Estimates from a network trained on simulations for real and hypothetical materials (not first-principles results):

According to ML-r2SCAN with hybrid band edges, an a-Y$_{0.6}$Si$_{0.4}$O$_{1.24}$N$_{0.31}$/single-layer WSe$_2$ gate stack (remark: a learned potential made the glass; this method failed a lab check) has a conduction band offset (Y$_{0.6}$Si$_{0.4}$O$_{1.24}$N$_{0.31}$ relative to WSe$_2$) of 2.31 eV.

According to ML-r2SCAN+rVV10, plutonium titanium oxide (PuTi$_2$O$_6$) (No. 160) has a ΔE$_f$ of -3.38 eV/atom.

According to ML-r²SCAN, GaAsOS3 (P1) has an effective mass (holes) of 1.64 m₀.

At the ML-r²SCAN level, the (110) surface plane of lead titanium oxide (PbTiO$_3$) (No. 13) (from the bulk band edges) shows an ionization potential of 6.21 eV.